Surrogate-model predictions for real and hypothetical materials (not simulated directly):

ML-r2SCAN with HSE06 band edges run on AgRhS2 [#11], silver-site calcium, under the most favorable growth conditions for the defect (remark: further charges may be stable) finished: formation energy for EF in the middle of the band gap = 1.71 eV